Estimates for ideal, clean interfaces

- film of BaSe3 (100) on CaAgAs (10-10): ML-r2SCAN+rVV10 work of interfacial separation 1.49 J/m2
- Pm-3m YPd3(110) on I4/mmm Ba2ZrO4(001): ML-r2SCAN+rVV10 (remark: this method failed a lab check: work of separation) work of interfacial separation 1.13 J/m2